Read every value below as a machine-learned estimate of what the stated method would give, not as a calculation or measurement. Some random noise has been added.

ML-predicted HSE binding energy (positive if they attract) (between neutral defects) for interstitial Au next to interstitial Ta in rutile GeO2 (P42/mnm): 1.3 eV.
System: the Nb-vacancy pair (Nb_Ti–V_O) in antiferrodistortive O3SrTi; functional: ML-predicted HSE; E_bind (energy cost of separating the pair) for neutral pair from neutral constituents: -0.6 eV.
The ML-predicted HSE prediction for the neutral-pair binding energy (positive when the pair is more stable than its separate neutral parts) of 1L-MoTe₂ with one Si atom in place of a host Mo atom sitting right next to one W atom adsorbed on the sheet is about 3.1 eV.
Our ML-predicted HSE estimate of the pairing energy (isolated neutral defects minus neutral pair, positive if bound) for an added Pt atom on top of the layer directly beside a single Cl adatom in 1L-MoTe₂ is 2.4 eV.
In the case of the first-neighbour pair formed by substitutional H on the Se site and the Br_Se substitutional defect in 1L-MoSe₂, the pairing energy (isolated neutral defects minus neutral pair, positive if bound) from ML-predicted HSE is 1.1 eV.
The value we adopt for the ML-predicted HSE binding energy for neutral defects (positive if bound) of the Cd–Si complex (Cd_Hf–Si_O) in monoclinic HfO2 (P21/c) is 3.4 eV.
[ML-predicted HSE] The E_bind (positive if bound) for neutral pair from neutral constituents for a pair made of P replacing O and Al in an interstitial position in cuprite Cu2O is 2.2 eV.
With the ML-predicted HSE functional, the association energy (energy cost of separating the pair) for neutral pair from neutral constituents for a defect pair of S replacing O and the Ni interstitial (S(O)–Ni(i)) in HfO4Si (I4_1/amd, no. 141) works out to about 1.00 eV.
ML-predicted HSE puts the binding energy (positive if bound) for neutral pair from neutral constituents for interstitial Ni next to interstitial Ti in ZnTe (F-43m) at 1.1 eV.
Note on the Fe_Te substitutional defect directly beside an added Cl atom on top of the layer in 1L-MoTe₂: defect-pair binding energy (all species neutral, positive for attraction) with ML-predicted HSE is 2.69 eV.
According to ML-predicted HSE, the pairing energy (energy released on pairing) for neutral pair from neutral constituents for Te replacing As complexed with a Mn interstitial in cubic boron arsenide equals 0.60 eV.
When the complex formed by substitutional hydrogen on the tellurium site and substitutional indium on the zinc site in ZnTe (F-43m, No. 216) is treated with ML-predicted HSE, the binding energy of the complex for neutral defects (positive if bound) is 1.31 eV.
Method: ML-predicted HSE; property: binding energy of the complex for neutral pair from neutral constituents (positive if bound); structure: the (Cr_Si–H_O) defect complex in zircon-type ZrSiO4; value: 0.6 eV.
According to ML-predicted HSE, the binding energy (positive if they attract) (between neutral defects) for Cl on N's site next to Si on N's site in wurtzite AlN (P63mc) equals 3.3 eV.
The ML-predicted HSE prediction for the binding energy of the complex for neutral pair from neutral constituents (positive means attraction) of Re on Ga's site next to interstitial Li in zinc-blende GaAs (F-43m) is 0.45 eV.
The table lists the ML-predicted HSE binding energy Eb (isolated defects minus complex) for neutral pair from neutral constituents for a complex of nitrogen incorporated on the oxygen sublattice and gold in an interstitial position (N_O–Au_i) in rock-salt MgO as 1.8 eV.
Here the binding energy (cost of moving the two defects far apart, all species neutral) for Se at a site normally held by S paired with a single Ba atom replacing W at nearest-neighbour distance in 1L-WS₂ is given by ML-predicted HSE as about 0.10 eV.
For the Bi–vacancy complex (BiSn–VSn) in α-SnO, the binding energy of the complex (positive = bound) for neutral defects at the ML-predicted HSE level of theory is about 0.3 eV.
